Estimated by a model fitted to DFT

estimated r²SCAN+rVV10 gives a hexagonal MoS2(0001)/rhombohedral Ga2O3(0001) junction a work of interfacial separation of 0.44 J/m^2.

estimated r²SCAN+rVV10 gives a PdTe(0001)/RbAu(110) junction (remark: this method failed a lab check: work of separation) a work of interfacial separation of 0.89 J/m^2.

estimated r²SCAN+rVV10 predicts that Im-3 CoSb3(110) on I-42d ZnGeP2(110) has a work of interfacial separation of 1.17 J/m^2.

estimated r²SCAN+rVV10 gives a Ti3Ge(101)/SrAg5(0001) junction a work of interfacial separation of 2.33 J/m^2.

estimated r²SCAN+rVV10 predicts that a V(110)/YGe(010) junction has a work of interfacial separation of 3.5 J/m^2.

estimated r²SCAN+rVV10 predicts that a LuPd(110)/1T'-MoTe2(001) junction has a work of interfacial separation of 1.46 J/m^2.

estimated r²SCAN+rVV10 predicts that a RuAl(110)/PrMg2(100) junction has a work of interfacial separation of 3.03 J/m^2.

estimated r²SCAN+rVV10 gives a Bi2Ru2O7(111)/Li2Se(111) junction (remark: this method failed a lab check: work of separation) a work of interfacial separation of 0.68 J/m^2.

estimated r²SCAN+rVV10 gives a LiGa(100)/NaI(110) junction (remark: this method failed a lab check: work of separation) a work of interfacial separation of 0.37 J/m^2.

estimated r²SCAN+rVV10 gives a TbAs(100)/AuSn4(010) junction a work of interfacial separation of 0.81 J/m^2.

estimated r²SCAN+rVV10 gives an Ag2ZnSnS4(001)/Cs2S(001) junction a work of interfacial separation of 0.72 J/m^2.

estimated r²SCAN+rVV10 predicts that Fd-3m YNi2(110) on P-62m NaO(10-10) (remark: this method failed a lab check: work of separation) has a work of interfacial separation of 2.91 J/m^2.

estimated r²SCAN+rVV10 gives a Be(10-10)/PtF4(110) junction (remark: this method failed a lab check: work of separation) a work of interfacial separation of 4.03 J/m^2.

estimated r²SCAN+rVV10 predicts that a CaBr2(010)/InS(010) junction has a work of interfacial separation of 0.5 J/m^2.

estimated r²SCAN+rVV10 gives a Zr3Te(100)/VRh3(100) junction a work of interfacial separation of 3.73 J/m^2.

estimated r²SCAN+rVV10 gives Ta(110) on O-ended PtCoO2(0001) (delafossite structure) (remark: this method has passed no lab check, and failed one on pairs that react) a work of separation (WoS) of 5.25 J/m^2.

estimated r²SCAN+rVV10 predicts that a Ti2InN(10-10)/In(101) junction has a work of interfacial separation of 1.37 J/m^2.

estimated r²SCAN+rVV10 predicts that a ZrB12(100)/Hf3Ge2(100) junction has a work of interfacial separation of 4.48 J/m^2.

estimated r²SCAN+rVV10 predicts that a Dy(0001)/La4Ti3O12(01-12) junction (remark: this method failed a lab check: work of separation) has a work of interfacial separation of 2.02 J/m^2.

estimated r²SCAN+rVV10 gives an YCrO3(001)/OsAs2(010) junction a work of interfacial separation of 1.58 J/m^2.

estimated r²SCAN+rVV10 predicts that Im-3m K(110) on C2/c Y2SiO5(20-1) (remark: this method failed a lab check: work of separation) has a work of interfacial separation of 0.54 J/m^2.

estimated r²SCAN+rVV10 gives a HfTe5(010)/NbAu2(10-10) junction a work of interfacial separation of 1.93 J/m^2.

estimated r²SCAN+rVV10 gives a TiO(001)/SrSn(001) junction a work of interfacial separation of 1.35 J/m^2.

estimated r²SCAN+rVV10 gives Fd-3m SrPd2(100) on P21/c Co2Al9(001) a work of interfacial separation of 3.07 J/m^2.

estimated r²SCAN+rVV10 gives a SnS2(0001)/LiO(10-10) junction a work of interfacial separation of 0.33 J/m^2.

estimated r²SCAN+rVV10 predicts that a Nb2Se3(10-1)/CuAu3(110) junction has a work of interfacial separation of 1.11 J/m^2.

estimated r²SCAN+rVV10 gives a Pt3Si(10-1)/NbRh3(100) junction a work of interfacial separation of 4.38 J/m^2.

estimated r²SCAN+rVV10 predicts that a Ti5Si3(10-11)/Cs2O(0001) junction (remark: this method failed a lab check: work of separation) has a work of interfacial separation of 0.98 J/m^2.

estimated r²SCAN+rVV10 predicts that P213 PtAl(110) on Pm-3m FeNi3(110) has a work of interfacial separation of 4.01 J/m^2.

estimated r²SCAN+rVV10 gives a Ba3SnO(110)/AlP(110) junction (remark: this method failed a lab check: work of separation) a work of interfacial separation of 0.92 J/m^2.

estimated r²SCAN+rVV10 predicts that Fm-3m Co(100) on P63/mmc Ti(0001) has a work of interfacial separation of 5.68 J/m^2.

estimated r²SCAN+rVV10 gives a Sr2Ru3O10(100)/ScAl3C3(0001) junction (remark: this method failed a lab check: work of separation) a work of interfacial separation of 3.42 J/m^2.